Surrogate-model predictions

formula  space group  system  method  remark  result
zinc-blende InP  F-43m  As on In's site next to B on In's site  estimated hybrid DFT (HSE06)  shallow levels aren't counted  ε(2+/+) − Ev 0.58 eV
monoclinic HfO2  P21/c  P on Hf's site next to interstitial Ni  surrogate hybrid DFT (HSE06)  shallow levels aren't counted  ε(3+/2+) − Ev 2.11 eV
2H-moly disulfide  -  (Ta_Mo–Si_Mo) defect complex  ML-estimated hybrid DFT (HSE06)  -  complex binding energy (> 0 is attractive) for Fermi level at the conduction band minimum -0.85 eV
ZrO2  P21/c  Se migration by the interstitial mechanism, monoclinic, charge 0  ML-hybrid DFT (HSE06)  -  migration barrier 1.96 eV